Estimates, from a fitted model

For each compound: ML-estimated band gap [electron-volts]; ML-estimated atomic volume [Å³]; ML-estimated volume modulus [gigapascals]; ML-estimated dielectric constant; ML-estimated Debye temperature [K]
Sm$_{0.99}$Tb$_{0.01}$NbO$_4$ = 4.86 12.94 158 19 417
CuIn$_{0.85}$Ga$_{0.15}$Se$_2$ = 1.08 23.9 57 12 227
KTaAg$_{0.02}$Cu$_{1.98}$Se$_4$ = 2.18 25.8 22.7 7.5 168
Cs$_3$Ga$_7$ = 0.69 29.7 28.4 24 195
Dy$_{0.02}$Sc$_{0.98}$AgP$_2$Se$_6$ = 1.58 24.2 32.3 11 188
ZnPbO$_3$ = 2.13 12.30 155 18 313
Ge$_{0.1493}$Sn$_{0.8463}$Te = 0.28 31.1 36.2 130 187
Sn0.202Ge0.808Te = 0.55 28.3 34.0 90 195
AgYb(AsSe$_3$)$_2$ = 0.92 24.5 37.4 18 175
Cs$_2$TcBr$_6$ = 2.04 34.1 12.9 6.8 120
CsGe$_{0.4}$Sn$_{0.6}$Br$_3$ = 1.93 37.6 16.8 20 138
Cd$_2$SnTe$_2$Se$_2$ (P2$_1$/m, #11) = 1.11 30.8 28.7 12 163
Ca$_4$Sb$_2$S = 1.45 28.5 45.1 21 296
Na$_{1.92}$K$_{0.08}$AgAs = 1.05 23.6 29.5 16 223
Cs$_2$Ge(BiS$_3$)$_2$ (P$\bar{3}$, #147) = 1.76 30.1 21.5 19 162
Pb$_{0.79}$Sn$_{0.21}$Se = 0.05 28.5 52 280 177
Mg₂AsBr = 2.58 23.7 41.1 14 306
Cs$_2$CdSe$_2$ = 3.13 38.1 18.2 8 131
Tl2TeI5.7Br0.3 = 1.48 39.9 15.8 15 105
K$_3$Tb$_{0.57}$Nd$_{0.43}$I$_6$ = 3.50 44.2 11.8 6.5 119
PtSe = 0.76 20.7 104 15 192
SiBi$_{11.9}$In$_{0.1}$O$_{20}$ = 3.25 15.58 69 47 240
MgAlGaSe$_4$ = 3.28 24.9 41.2 9 254
Ga0.8B0.2N = 3.86 10.37 217 10 677
K$_2$FeSnSe$_4$ = 1.41 29.5 21.9 10 174
MnWSe$_4$ = 1.15 22.4 37.1 14 191
Li2Ga0.06In1.94SiS6 = 3.62 21.8 35.1 9 283
Fe2GeSe4 = 0.58 21.4 40.6 15 217
Lu$_6$Cu$_3$S$_{10}$I = 2.13 22.0 67 13 243
Li$_2$BaV$_8$Ge$_3$Se$_{20}$ = 0.55 21.8 51 14 235
H$_2$SeSN$_4$ = 3.22 13.45 12.4 5.7 222
In$_2$PbNiO$_6$ = 1.69 12.05 171 16 368